Rough figures, taken from calculations and perturbed at random.

The metastable E_CBM - E(-1/0) obtained with approximate HSE for the H_{i}–Zn_{Al} pair in wurtzite aluminum nitride is about 0.4 eV.
The three-dimensional migration energy that approximate r²SCAN assigns to Au diffusing interstitially in boron nitride (F-43m, No. 216, zinc-blende, charge state +1) is 3.97 eV.
Our approximate r²SCAN estimate of the VBM of GaP relative to Si for the GaP-on-Si(001) heterojunction is -0.74 eV.
In this work, the migration energy (Em) parallel to [0 0 1] for vanadium diffusing interstitially in germania (P42/mnm, No. 136, rutile, charge state +3, unpaired electrons: 2) at the approximate HSE level is about 0.43 eV.
The approximate r²SCAN value of the E(+1/+3) - E_VBM for interstitial C next to interstitial F in 4H-SiC (P63mc) (remark: the host may rearrange around C_i–F_i(+3); the host may rearrange around C_i–F_i(+1)) is 0.5 eV.
At the approximate HSE06 (Ansatz, unrelaxed, k points: 2) level, the electron Schottky barrier shift ΔφBn for Si-site S at the junction of amorphous Ti0.50Si0.50 with Si (sample no. 11, layer 1, site no. 3, local environment: 6 Ti, 2 Si) is -0.05 eV.
Applied to the Zr_{Ga}–C_{O} pair in β-gallium(III) oxide (C2/m, No. 12) (remark: C_O–Zr_Ga(+4) has rearranged away from the named sites; C_O–Zr_Ga(+4) may not be converged), approximate HSE gives the E_CBM - E(+1/+4) as 1.95 eV.
Approximate r²SCAN+rVV10 with HSE06 band edges predicts the ΦBp for Imma BaAg2(121) on Fm-3m PbSe(100) (remark: this method failed a lab check: a barrier's change between two metals on one substrate) to be 1.1 eV.
The approximate r²SCAN value of the upper bound for the barrier height of long-range 3-D migration for P migration by the interstitial mechanism in CaF2 (Fm-3m, fluorite-type, charge -1) is 0.17 eV.
For a system consisting of Cu3Au(110) grown on GdAlO3(001) (remark: this method failed a lab check: work of separation), the approximate r²SCAN+rVV10 work of separation (WoS) is 1.4 J m-2.
Q: What is the approximate r²SCAN energy change on moving the impurity from bulk germanium to the interface for In substituting for Ge at the interface between GaAs and the Ge(110) substrate (1.46×10¹⁴ cm⁻²)? A: -0.22 eV.
The approximate r²SCAN+rVV10 functional places the work of separation (WoS) for cubic NbN(100) grown on Cu3Au(110) at about 2.41 J m-2.
Approximate r²SCAN puts the E(-1/0) - E_VBM for the Sc_{Zr}–Ca_{Zr} pair in monoclinic zirconium dioxide (P21/c, No. 14) (remark: the host may rearrange around Ca_Zr–Sc_Zr(0); the host may rearrange around Ca_Zr–Sc_Zr(-1)) at 0.4 eV.
What does approximate r²SCAN give for the ΔG_seg at grain boundaries of Zr solute in Mo at 500 K? -0.55 eV.
The approximate r²SCAN (VASP, relaxed) prediction for the segregation energy ΔE_seg vs. bulk of Se for Si in the film (site 1, with 4 Ti and 3 Ge as neighbours) at a contact of amorphous Ti0.62(Si,Ge)0.38 on Si0.5Ge0.5, sample 3 is about -2.2 eV.
As for the N_{O}–Al_{La} pair in A-lanthana, the binding energy for neutral defects (energy cost of separating the pair) with approximate HSE comes out at about -0.52 eV.
According to approximate r²SCAN, the interfacial segregation energy relative to bulk In0.25Ga0.75N for beryllium sitting on gallium or indium sites where the In0.25Ga0.75N layer meets the underlying GaN(0001) (0.95×10¹⁴ cm⁻²) equals 0.1 eV.
The approximate HSE data give the 2D migration barrier in the (0 0 1) plane for Ga diffusing interstitially in molybdenum disulphide (P63/mmc, No. 194, bulk 2H, charge state +1) (remark: r2SCAN's barrier changed by -0.12 eV from the smaller supercell to the larger, so it may not be converged in the cell's size) as 1.46 eV.
